Machine-learning estimates, not calculations

hafnon (HfSiO4), magnesium on the hafnium site neighboring phosphorus on the oxygen site (Mg_{Hf}–P_{O}) by ML-HSE => pair binding energy for Fermi energy at mid-gap (energy cost of separating the pair) -0.14 eV
diamond-cubic Ge, gallium substitutional neighboring a strontium substitutional (Ga_{Ge}–Sr_{Ge}) by ML-predicted HSE => pair binding energy for Fermi energy at mid-gap (energy cost of separating the pair) 0.52 eV
monoclinic InGaZnO4 (P2/m), yttrium on the zinc site neighboring yttrium on the zinc site (Y_{Zn}–Y_{Zn}), ordered mixed crystal by estimated HSE => pair binding energy for neutral defects (energy cost of separating the pair) -0.22 eV
2H-AlN, niobium on the aluminum site neighboring oxygen on the nitrogen site (Nb_{Al}–O_{N}) by ML-HSE => pair binding energy for (Nb_{Al}-O_{N})^{2-} formed from Nb_{Al}^{-} + O_{N}^{-} (energy cost of separating the pair) 1.56 eV
alpha-Al2O3, barium on the aluminum site neighboring zinc on the aluminum site (Ba_{Al}–Zn_{Al}) by ML-predicted HSE => pair binding energy for (Ba_{Al}-Zn_{Al})^{-} formed from Ba_{Al}^{0} + Zn_{Al}^{-} (energy cost of separating the pair) 0.5 eV
HfO2 (Pca21), N on O's site next to Re on Hf's site by ML-predicted HSE => pair binding energy for Fermi energy at the conduction band edge (energy cost of separating the pair) -0.77 eV
cubic In2O3, calcium on the indium site neighboring sulfur on the oxygen site (Ca_{In}–S_{O}) by ML-HSE => pair binding energy for (Ca_{In}-S_{O})^{5+} formed from Ca_{In}^{-} + S_{O}^{6+} (energy cost of separating the pair) 3.08 eV
monoclinic ZrO2 (P21/c), W on Zr's site next to Y on Zr's site by ML-HSE => pair binding energy for (W_{Zr}-Y_{Zr})^{+} formed from W_{Zr}^{2+} + Y_{Zr}^{-} (energy cost of separating the pair) 0.58 eV
cubic diamond (C), oxygen substitutional neighboring a zinc substitutional (O_{C}–Zn_{C}) by estimated HSE => pair binding energy for neutral defects (energy cost of separating the pair) 5.76 eV
cubic GaAs, indium on the gallium site neighboring lanthanum on the gallium site (In_{Ga}–La_{Ga}) by ML-estimated HSE => pair binding energy for neutral defects (energy cost of separating the pair) -0.03 eV
wurtzite GaN (P63mc), hafnium on the gallium site neighboring the gallium vacancy (Hf_{Ga}–V_{Ga}) by ML-predicted HSE => pair binding energy for neutral defects (energy cost of separating the pair) 2.82 eV
antiferrodistortive SrTiO3, aluminum on the strontium site neighboring gallium on the oxygen site (Al_{Sr}–Ga_{O}) by estimated HSE => pair binding energy for Fermi energy at mid-gap (energy cost of separating the pair) 1 eV
4H-SiC, boron on the silicon site neighboring a copper interstitial defect (B_{Si}–Cu_{i}) by surrogate HSE => pair binding energy for (B_{Si}-Cu_{i})^{0} formed from B_{Si}^{-} + Cu_{i}^{+} (energy cost of separating the pair) 1.47 eV
zincblende InP (F-43m), boron on the indium site neighboring the phosphorus vacancy (B_{In}–V_{P}) by ML-predicted HSE => pair binding energy for (B_{In}-V_{P})^{3+} formed from B_{In}^{0} + V_{P}^{3+} (energy cost of separating the pair) 0.45 eV
rutile TiO2 (P42/mnm), Zn on Ti's site next to a vacancy of O by surrogate HSE => pair binding energy for (Zn_{Ti}-V_{O})^{0} formed from Zn_{Ti}^{2-} + V_{O}^{2+} (energy cost of separating the pair) 0.53 eV
wurtzite ZnO (P63mc), carbon on the oxygen site neighboring carbon on the oxygen site (C_{O}–C_{O}) by estimated HSE => pair binding energy for neutral defects (energy cost of separating the pair) 1.61 eV
monoclinic ordered Hf0.5Zr0.5O2 (Pc), beryllium on the hafnium site neighboring titanium on the hafnium site (Be_{Hf}–Ti_{Hf}), ordered mixed crystal by ML-estimated HSE => pair binding energy for (Be_{Hf}-Ti_{Hf})^{3-} formed from Be_{Hf}^{2-} + Ti_{Hf}^{-} (energy cost of separating the pair) -0.11 eV
diamond cubic Si (Fd-3m), palladium substitutional neighboring an iron interstitial defect (Pd_{Si}–Fe_{i}) by ML-estimated HSE => pair binding energy for neutral defects (energy cost of separating the pair) 0.98 eV
cubic Y2O3, strontium on the yttrium site neighboring titanium on the yttrium site (Sr_{Y}–Ti_{Y}) by ML-HSE => pair binding energy for Fermi energy at the conduction band edge (energy cost of separating the pair) -0.09 eV
beta-Ga2O3 (C2/m), beryllium on the gallium site neighboring cadmium on the gallium site (Be_{Ga}–Cd_{Ga}) by surrogate HSE => pair binding energy for (Be_{Ga}-Cd_{Ga})^{2-} formed from Be_{Ga}^{-} + Cd_{Ga}^{-} (energy cost of separating the pair) -0.27 eV
beta-Si3N4, niobium on the silicon site neighboring an oxygen interstitial defect (Nb_{Si}–O_{i}) by ML-HSE => pair binding energy for Fermi energy at the valence band edge (energy cost of separating the pair) 0.68 eV
zincblende Si0.5Ge0.5, magnesium on the silicon site neighboring a nickel interstitial defect (Mg_{Si}–Ni_{i}), ordered mixed crystal by ML-HSE => pair binding energy for (Mg_{Si}-Ni_{i})^{0} formed from Mg_{Si}^{0} + Ni_{i}^{0} (energy cost of separating the pair) 0.92 eV
α-quartz GeO2, sodium on the germanium site neighboring sulfur on the oxygen site (Na_{Ge}–S_{O}) by estimated HSE => pair binding energy for (Na_{Ge}-S_{O})^{3-} formed from Na_{Ge}^{3-} + S_{O}^{0} (energy cost of separating the pair) 0.75 eV
alpha-quartz SiO2 (P3221), Ca on Si's site next to interstitial F by ML-estimated HSE => pair binding energy for (Ca_{Si}-F_{i})^{+} formed from Ca_{Si}^{+} + F_{i}^{0} (energy cost of separating the pair) 2.17 eV
zincblende GaP (F-43m), bromine on the phosphorus site neighboring oxygen on the phosphorus site (Br_{P}–O_{P}) by ML-estimated HSE => pair binding energy for (Br_{P}-O_{P})^{3+} formed from Br_{P}^{2+} + O_{P}^{+} (energy cost of separating the pair) -0.44 eV
h-BN (P63/mmc), titanium on the boron site neighboring the nitrogen vacancy (Ti_{B}–V_{N}) by estimated HSE => pair binding energy for (Ti_{B}-V_{N})^{+} formed from Ti_{B}^{0} + V_{N}^{+} (energy cost of separating the pair) 2.92 eV
hexagonal La2O3 (P-3m1), Ag on La's site next to P on O's site by surrogate HSE => pair binding energy for neutral defects (energy cost of separating the pair) 4.44 eV
CuAu-I ordered In0.5Ga0.5As, hafnium on the indium site neighboring tungsten on the indium site (Hf_{In}–W_{In}), ordered mixed crystal by estimated HSE => pair binding energy for (Hf_{In}-W_{In})^{+} formed from Hf_{In}^{+} + W_{In}^{+} + e⁻ (energy cost of separating the pair) -0.16 eV
zinc-blende AlAs (F-43m), Ag on Al's site next to Si on Al's site by ML-predicted HSE => pair binding energy for Fermi energy at mid-gap (energy cost of separating the pair) 0.69 eV
zincblende CdTe, beryllium interstitial defect neighboring an oxygen interstitial defect (Be_{i}–O_{i}) by ML-HSE => pair binding energy for neutral defects (energy cost of separating the pair) 0.39 eV
cuprite (Cu2O), zirconium on the copper site neighboring a chlorine interstitial defect (Zr_{Cu}–Cl_{i}) by ML-HSE => pair binding energy for Fermi energy at mid-gap (energy cost of separating the pair) 1.09 eV
2H-MoS2, tin on the molybdenum site neighboring a fluorine interstitial defect (Sn_{Mo}–F_{i}) by estimated HSE => pair binding energy for neutral defects (energy cost of separating the pair) 0.2 eV